Compound, Symmetry, Functional, Remark, Result
Sc₁₂Ge₅O, "Fmm2, No. 42", ML-DFT-r2SCAN, -, ΔEf -0.98 eV per atom
film of trigonal SrZn₂P₂(0001) on orthorhombic Ca₂GeO₄(101), -, ML-r2SCAN+rVV10 with HSE06 band edges, -, VBO (SrZn₂P₂ − Ca₂GeO₄) 3.17 eV
cubic NiAl(110) contact on tetragonal MgF₂(100), -, ML-r2SCAN+rVV10 with HSE06 band edges, this method failed a lab check, Ec − EF at the interface 2.68 eV
PdCu on top of AlN(0001̄), -, ML-r2SCAN with HSE06 band edges, this method failed a lab check, Ec − EF at the interface 3.83 eV